# Output of a DFT surrogate for materials that may not exist (not calculations)

ML-r2SCAN+rVV10 run on melt-quenched amorphous C-H (27 at.% H, balance C, mass density 2.547 g cm⁻³) (remark: a learned potential made the glass) finished: formation energy per atom (E_form) = 0.37 eV per atom